Estimates, from a fitted model

Columns: ML-estimated refractive index; ML-estimated formation enthalpy [eV/atom]; ML-estimated volume per atom [Å³]; ML-estimated static dielectric constant ε(0)
BeSnAs₂ | 3.55 -0.19 21.8 12.9
Fe₃Ga₂Si₃O₁₂ | 1.86 -2.43 9.87 10.9
Sr₃Cr₂(SiO₄)₃ | 1.84 -3.13 11.79 8.5
Cu₂PtI₄ | 2.75 -0.30 29.8 8.1
Tl₂CdSe₂O₁₄H₁₂ | 1.65 -0.98 11.73 7.4
KPbF3 | 1.58 -2.57 19.56 20.2
YCrTeO6 | 1.99 -2.39 12.16 12.3
Sr2LuVO6 | 2.08 -3.27 13.58 20.3
Cd₀.₃₈Sr₀.₃₁Ba₀.₃₀₆₉Zn₀.₀₀₃₁F₂ | 1.50 -3.49 15.70 10.3
Co₂SiF₈ | 1.42 -2.79 11.80 5.3
thallium iron trichloride (TlFeCl₃) | 1.93 -1.18 24.8 9.5